LiNi4O4B2 (P2/m, No. 10) by ML-r2SCAN => ΔE_f -1.36 eV per atom
Ti4CrRh3 (P3m1, No. 156) by ML-r2SCAN => ΔE_f -0.60 eV per atom
Li3Sc2InO6 (I41/a) by ML-r2SCAN => ΔE_f -2.76 eV per atom
NiCr3(OH)6Br2 (R-3m) by ML-r2SCAN+U => ΔE_f -1.37 eV per atom
K2WSe4 (Pnma, No. 62) by ML-r2SCAN => ΔE_f -0.97 eV per atom
Te10Ge3Sb3 (P-62m, No. 189) by ML-r2SCAN => ΔE_f -0.07 eV per atom
Ti8AlZn3Ga12Rh8 (P4/mbm, No. 127) by ML-r2SCAN => ΔE_f -0.65 eV per atom
BaC4 (C2/m, No. 12) by ML-r2SCAN => ΔE_f -0.12 eV per atom
Sc2BeC2 (C2/m) by ML-r2SCAN => ΔE_f -0.50 eV per atom
Th2Mn12P7 (P-6, No. 174) by ML-vdW-DF3-opt2 => ΔE_f -0.72 eV per atom
Co24Pt5 (I-43m, No. 217) by ML-r2SCAN => ΔE_f -0.01 eV per atom
Sr6Sn9Sb2PPd12 (P-4m2) by ML-r2SCAN => ΔE_f -0.75 eV per atom
SrSmGaO4 (Pna21) by ML-r2SCAN => ΔE_f -3.01 eV per atom
Li4Cu3Se (Cmcm, No. 63) by ML-r2SCAN => ΔE_f -0.45 eV per atom
NbFeNiSb2As7 (P3m1, No. 156) by ML-r2SCAN+rVV10 => ΔE_f -0.17 eV per atom
MgZrZnAl (I-4m2, No. 119) by ML-r2SCAN => ΔE_f -0.26 eV per atom
Nd3Se4 (I-43d) by ML-r2SCAN => ΔE_f -2.14 eV per atom
Cs4HBr2F (P2/m, No. 10) by ML-r2SCAN+rVV10 => ΔE_f -1.81 eV per atom
Mg6NiRh5 (Immm, No. 71) by ML-r2SCAN => ΔE_f -0.41 eV per atom
Sr21B6N20 (P1, No. 1) by ML-r2SCAN => ΔE_f -1.03 eV per atom
YbPdAl2 (Cmcm, No. 63) by ML-r2SCAN => ΔE_f -0.77 eV per atom
Y2GaCu5Te5 (P-3m1, No. 164) by ML-r2SCAN => ΔE_f -0.60 eV per atom
ScCo2AlO (P4/mmm, No. 123) by ML-r2SCAN => ΔE_f -1.14 eV per atom
NaBa4Al2B8O18Cl3 (P2_1/m, No. 11) by ML-r2SCAN => ΔE_f -2.93 eV per atom